Estimates, from a fitted model

Columns: ML-estimated elastic constant C12 [gigapascals]; ML-estimated thermal conductivity [W m⁻¹ K⁻¹]; ML-estimated highest phonon frequency [wavenumbers]; ML-estimated θ_D [kelvin]; ML-estimated mean atomic volume [Å³]
F, 3.6 2.33 1100 157 15.2
Ca3 Ge1 Li6 O4, 34 2.89 560 562 13.5
Ga2 O7 Ti2 (Fd$\bar{3}$m), 150 2.79 820 617 10.0
Nb3 O27 P6 Pr1 Sr3, 42 2.08 1200 422 13.8
K2.1Cs0.9AuO, 11 0.72 280 150 31
Ca$_{1.82}$Zn$_{0.18}$O, 36 13.5 380 419 21
Ge1 Mg6 Si2, 23 3.99 280 534 21
Cu$_{0.98}$Mg$_{0.02}$, 120 327 270 342 11.9